## Cs2KLaF6 (cesium potassium lanthanum fluoride) (P2_13)
ML-r²SCAN+U and HSE06 results
total IR intensity: 1888 km/mol